Estimates for ideal, clean interfaces

{"compound": "Pm-3m Sc3InN(110) on F-43m TmNiSb(110)", "method": "ML-r2SCAN+rVV10", "remark": "this method failed a lab check: work of separation", "work of separation [J/m²]": 2.5}
{"compound": "InTaO4(010) with a Bi(0001) overlayer", "method": "ML-r2SCAN+rVV10", "remark": "this method failed a lab check: a work of adhesion's change between two substrates", "work of separation [J/m²]": 0.5}
{"compound": "NdCd(110) deposited on Mo2B(001)", "method": "ML-r2SCAN+rVV10", "work of separation [J/m²]": 3.1}
{"compound": "Cu2SnTe3(121) deposited on MoP(0001)", "method": "ML-r2SCAN+rVV10", "work of separation [J/m²]": 2.8}